LuCu exhibits an ML-estimated elastic constant c44 of 37.3 GPa.